PbHf0.5Sn0.5O3–PbZrO3 heterointerface, strained to PbHf0.75Sn0.25O3 (001); an ML model of a dielectric-dependent hybrid+SOC (remark: this method failed a lab check); barrier height for electrons going from the first layer to the second layer: 0.11 eV